Rough figures, taken from calculations and perturbed at random

monoclinic zirconium oxide (P2₁/c), vacancy–Ga defect pair (V(O)–Ga(Zr)) / approximate HSE06 / binding energy (positive if they attract) (Ga_Zr(0) + v_O(+2) → Ga_Zr–v_O(+2)): 0.98 eV
m-hafnium dioxide, O–O defect pair (Oᵢ–Oᵢ) / approximate HSE06 (remark: O_i–O_i(0) is lower with its parts further apart) / transition level above valence band (0/-2): 2.81 eV
4H-SiC (P63mc), P on C's site next to Si on C's site / approximate HSE06 / binding energy (positive if they attract) (between neutral defects): -0.68 eV
alpha-Al2O3 (R-3c), N on O's site next to Zn on Al's site / approximate HSE06 / binding energy (positive if they attract) (N_O(-1) + Zn_Al(-1) → N_O–Zn_Al(-2)): -0.81 eV
monoclinic HfZrO₄ (hafnium zirconate) (Pc), C substitutional on O, an ordered alloy / approximate HSE06 (remark: the host may rearrange around C_O(+6); C_O(+6) may not be converged; the host may rearrange around C_O(+4)) / transition level above valence band (+6/+4): 2.61 eV
GaN (gallium mononitride), migration of the B(Ga)–V(Ga) pair, q=-3 / approximate r²SCAN / migration barrier (in all three dimensions): 2.31 eV